Machine-learned estimates follow: all values approximate what the named method would give, and none is a calculation or measurement. Some random noise has been added.

Property: work of separation; system: β-gallia-type Al2O3(100) coated with Ni(111), with 1.2e15 hydrogen atoms per square centimetre at the boundary (remark: not checked against measurements); estimated r2SCAN value: 0.06 J m⁻².
Question: For aluminum at an interstitial site at an interface site in the HfGe/Si(111) stack (remark: an idealized interface), what is the interfacial segregation energy (energy at the preferred interface site, taking the semiconductor interior as zero) in estimated r2SCAN? Answer: -2.5 eV.
Method: estimated HSE06; property: interstitial binding energy (relative to the existing neutral cluster and a distant neutral interstitial, positive if bound); structure: one hafnium atom in an interstitial position bound to a complex of one vacancy and four Sb on adjoining lattice sites in diamond-cubic Ge (Fd-3m); value: about 1.5 eV.
The table lists the estimated HSE06 defect-pair binding energy for single-layer MoTe2 with the antimony-on-Mo substitution sitting right next to the V_Te defect (remark: all defects neutral) as 1.6 eV.
We report the estimated HSE06 binding energy Eb for neutral pair from neutral constituents (energy released on pairing) for an Au–Sb defect pair (Au_i–Sb_Se) in 2H-tungsten diselenide (P63/mmc, no. 194) as 0.9 eV.
Estimated HSE06 puts the E_bind (neutral pair from neutral constituents, positive = bound) for an interstitial tantalum atom paired with an interstitial ruthenium atom (Ta_i–Ru_i) in α-Ge at 1.7 eV.
Density functional theory with estimated r2SCAN puts the separation energy per unit area (after relaxation, impurity kept on the side that minimizes the energy) for Au(001) in contact with bixbyite-type In2O3(110) across an interface containing 6.9 atoms/nm² of carbon (remark: not checked against measurements) at 0.60 J m⁻².
Going by estimated HSE06, the neutral-interstitial binding energy for the Ti_i defect held at a monovacancy with four B substituted in its first shell in α-Ge should be about 4.37 eV.
Q: What is the estimated HSE06 stepwise interstitial binding energy for interstitial tungsten held at a vacant site bordered by two Sb in substitutional positions in silicon-I (remark: all defects neutral)? A: 2.5 eV.
Method: estimated HSE06; property: interstitial trapping energy (energy before capture minus energy after, neutral charge states throughout); structure: a vacancy whose nearest neighbours include four P in germanium with a single tungsten interstitial attached; value: 3.31 eV.
According to estimated r2SCAN, the interface segregation energy (referenced to the dopant inside the semiconductor, negative if the best interface site attracts it) for tellurium on the Si sublattice at the interface between Ta2Co and Si(001) (remark: an idealized interface) equals -1.51 eV.
